Estimates, from a fitted model

Columns: ML-estimated polycrystalline shear modulus [GPa]; ML-estimated Debye temperature [K]
Ni3.04Ti0.8448Te0.0352Ta0.08: 90, 454
V2HfTe7: 16, 166
Mn5Ni: 71, 412
Ni2.43Fe0.47Ca0.12Al1.98Ge0.2Si2.8O12 [Ia-3d]: 100, 758
Hg2O4Si: 26, 227
PCrFeO7 [P-1]: 28, 392
TaNi0.0588C0.9212: 180, 528
NbCrS4 [P42/mnm]: 35, 322